A fitted model's guesses:

ML-r²SCAN+rVV10 gives K₂RbPr₃Si₃S₁₂ (space group Cc, #9) a highest zone-center longitudinal optical phonon frequency of 598 1/cm.

ML-r²SCAN gives K2HgGeTeS3 (space group Cm) a highest zone-center longitudinal optical phonon frequency of 400 1/cm.

ML-r²SCAN gives MnYCuS₃ (space group Cmc2₁, #36) a highest zone-center longitudinal optical phonon frequency of 342 1/cm.

ML-r²SCAN predicts that PrSbO₄ (space group P2₁/c, #14) has a highest zone-center longitudinal optical phonon frequency of 766 1/cm.

ML-r²SCAN+rVV10 gives K4SnTeSe6 (space group Fm-3m) a highest zone-center longitudinal optical phonon frequency of 216 1/cm.

ML-r²SCAN gives BeAl2GeN4 (space group I-42m) a highest zone-center longitudinal optical phonon frequency of 927 1/cm.

ML-r²SCAN predicts that Y₆NpO₁₂ (space group R3̄, #148) has a highest zone-center longitudinal optical phonon frequency of 711 1/cm.

ML-r²SCAN+U predicts that CaZnCoF₆ (space group P3̄1c, #163) has a highest zone-center longitudinal optical phonon frequency of 494 1/cm.

ML-r²SCAN+rVV10 gives HgS (mercury sulfide) (space group Pnma, #62) a highest zone-center longitudinal optical phonon frequency of 353 1/cm.

ML-r²SCAN predicts that Li₂MgF₄ (space group Cmmm, #65) has a highest zone-center longitudinal optical phonon frequency of 636 1/cm.

ML-r²SCAN predicts that Fr₂MnO₄ (space group I4₁/amd, #141) has a highest zone-center longitudinal optical phonon frequency of 886 1/cm.

ML-r²SCAN predicts that SrCa₂Mo₃Br₃O₉ (space group P1̄, #2) has a highest zone-center longitudinal optical phonon frequency of 891 1/cm.

ML-r²SCAN gives Ho₃GaO₆ (space group Cmc2₁, #36) a highest zone-center longitudinal optical phonon frequency of 692 1/cm.

ML-r²SCAN+U gives NiWO₄ (nickel tungstate) (space group C2/m, #12) a highest zone-center longitudinal optical phonon frequency of 1032 1/cm.

ML-r²SCAN+U gives Y5Cd2O12 (space group P1) a highest zone-center longitudinal optical phonon frequency of 796 1/cm.

ML-r²SCAN+U gives Sr6MnIn(SbO3)6 (space group P-1) a highest zone-center longitudinal optical phonon frequency of 697 1/cm.

ML-r²SCAN gives PtSnSe (space group Pca2₁, #29) a highest zone-center longitudinal optical phonon frequency of 224 1/cm.

ML-r²SCAN predicts that Ga(SeO4)F (space group C2/c) has a highest zone-center longitudinal optical phonon frequency of 991 1/cm.

ML-r²SCAN+U gives Ho₂Co(SO₄)₂(PbO₃)₂ (space group P2₁/m, #11) a highest zone-center longitudinal optical phonon frequency of 1218 1/cm.

ML-r²SCAN+rVV10 gives CsNpTlBr₂Cl₄ (space group I4/mmm, #139) a highest zone-center longitudinal optical phonon frequency of 300 1/cm.

ML-r²SCAN+U gives NdCoGa3O7 (space group Cmme) a highest zone-center longitudinal optical phonon frequency of 791 1/cm.

ML-r²SCAN predicts that ordered K₀.₅Na₀.₅HF₂ (space group C222, #21) has a highest zone-center longitudinal optical phonon frequency of 2173 1/cm.

ML-r²SCAN+rVV10 predicts that CaAl₂S₄ (calcium thioaluminate) (space group I4̄, #82) has a highest zone-center longitudinal optical phonon frequency of 524 1/cm.

ML-r²SCAN+U+rVV10 gives Mn3Sn2Pd3O16 (space group P1) a highest zone-center longitudinal optical phonon frequency of 722 1/cm.

ML-r²SCAN+U gives ZnFeW(PO₄)₃ (space group R3c, #161) a highest zone-center longitudinal optical phonon frequency of 1224 1/cm.

ML-r²SCAN+rVV10 gives ordered Si₀.₅Ge₀.₅Se₂ (space group P4̄2c, #112) a highest zone-center longitudinal optical phonon frequency of 464 1/cm.

ML-r²SCAN+rVV10 predicts that NaInGeSe₄ (space group P1, #1) has a highest zone-center longitudinal optical phonon frequency of 304 1/cm.

ML-r²SCAN+U predicts that LiMnF₃ (space group Pnma, #62) has a highest zone-center longitudinal optical phonon frequency of 545 1/cm.

ML-r²SCAN gives FrCaS₂F₁₅ (space group Pm3̄m, #221) a highest zone-center longitudinal optical phonon frequency of 891 1/cm.

ML-r²SCAN gives Na₂SiSe₃ (space group Cmc2₁, #36) a highest zone-center longitudinal optical phonon frequency of 487 1/cm.

ML-r²SCAN+U gives CaMnO(SeO3) (space group P212121) a highest zone-center longitudinal optical phonon frequency of 837 1/cm.

ML-r²SCAN gives Dy₃S₂Cl₅ (space group Pnma, #62) a highest zone-center longitudinal optical phonon frequency of 340 1/cm.